To the reader: each result here is what a machine-learned model estimates the named functional would give, not a calculation or measurement. Some random noise has been added.

What does surrogate HSE06 give for the capture energy (drop in energy on adding one neutral interstitial to the neutral cluster) of one S atom in an interstitial position held at a dopant-vacancy complex of composition In3V in diamond cubic Si (Fd-3m)? 4.7 eV.
Result for a vacant site bordered by two B and two Sb in substitutional positions in diamond cubic Si (Fd-3m), surrogate HSE06 level, total binding energy (fully separated minus clustered, neutral charge states throughout): 4.6 eV.
Entry for the NBi2V cluster in diamond-cubic germanium: surrogate HSE06 total complex binding energy (summed formation energies of the neutral constituents minus that of the neutral cluster) = 5.3 eV.
The entry for a pair made of Mo on a lattice site and Nb on a lattice site in silicon-I records the surrogate HSE06 binding energy (positive if they attract) (between neutral defects) as 2.8 eV.
The surrogate HSE06 number for the binding energy (positive if they attract) (between neutral defects) of the complex formed by a substitutional Fe dopant and a Ta interstitial defect (Fe_{Si}–Taᵢ) in Si-I is 2.51 eV.
For a system consisting of Sn on Si's site next to interstitial Au in zinc-blende SiGe (F-43m, an ordered alloy), the surrogate HSE06 binding energy E$_b$ for neutral defects (energy released on pairing) is about 0.4 eV.
Based on surrogate HSE06, the incremental binding energy (separate cluster and interstitial minus the combined complex, all neutral) for the defect in diamond-cubic Ge made by adding the Hf_i defect to a vacant site bordered by three As in substitutional positions is estimated at 2.3 eV.
In surrogate HSE06, the complex binding energy for neutral pair from neutral constituents (positive means attraction) associated with Co on Ge's site next to Cu on Si's site in zinc-blende SiGe (F-43m, an ordered alloy) is 0.4 eV.
For Al at an interstitial site trapped by a cluster of two C substituted next to a vacancy in diamond-cubic Ge, we find the surrogate HSE06 interstitial trapping energy (energy before capture minus energy after, neutral charge states throughout) to be 6.19 eV.
For Br on Ge's site next to Ni on Ge's site in diamond-cubic Ge (Fd-3m), surrogate HSE06 gives the pair binding energy (neutral pair from neutral constituents, isolated defects minus complex) as 1.7 eV.
With surrogate HSE06, the E_bind (> 0 is attractive) for neutral defects for Zn on Si's site next to Zn on Si's site in diamond cubic Si (Fd-3m) is 1.6 eV.
For an extra Na atom between lattice sites held at a vacancy whose nearest neighbours include four N in diamond-cubic Ge (Fd-3m, no. 227) (remark: all defects neutral), the surrogate HSE06 interstitial trapping energy is 3.42 eV.
The table lists the surrogate HSE06 binding energy (positive if they attract) (between neutral defects) for strontium at a substitutional site paired with titanium at a substitutional site (SrGe–TiGe) in α-germanium as 1.85 eV.
Q: What is the surrogate HSE06 attachment energy (one extra neutral interstitial joining a neutral cluster, positive if bound) for an extra Pd atom between lattice sites bound to a vacancy whose nearest neighbours include one As in diamond-cubic Ge? A: about 3.18 eV.
The short answer is that the surrogate HSE06 binding energy of the complex (energy cost of separating the pair) for neutral defects for the Li_Ge-Mo_Ge associate in germanium (Ge) is about 1.3 eV.
The surrogate HSE06 E_b (neutral defects, energy cost of separating the pair) for a Br–Ta defect pair (BrGe–TaGe) in zinc blende Si0.5Ge0.5 (alloy with ordered site occupancy) is about 1.1 eV.
[surrogate HSE06] The binding energy of the complex for neutral pair from neutral constituents (> 0 is attractive) for the N-Pd pair (N_Si–Pd_i) in zinc-blende Si0.5Ge0.5 (chemically ordered alloy) is 1.0 eV.
